{"compound": "hexagonal Cd (10-10) on a hexagonal Al5C3N (0001) substrate", "method": "ML-r2SCAN+rVV10", "remark": "this method failed a lab check", "work of separation per unit area [J/m²]": 0.6}
{"compound": "cubic BaMoO3 (110) on a hexagonal Pr (0001) substrate", "method": "ML-r2SCAN+rVV10", "remark": "this method failed a lab check", "work of separation per unit area [J/m²]": 2.2}
{"compound": "P63/mcm Hf5Si3(10-10) on P-4m2 Ga2AsP(112) [zincblende (110)]", "method": "ML-r2SCAN+rVV10", "remark": "this method failed a lab check", "work of separation per unit area [J/m²]": 2.8}
{"compound": "rock-salt NaI (100) on an orthorhombic Fe3Al2Si4 (010) substrate", "method": "ML-r2SCAN+rVV10", "remark": "this method failed a lab check", "work of separation per unit area [J/m²]": 0.7}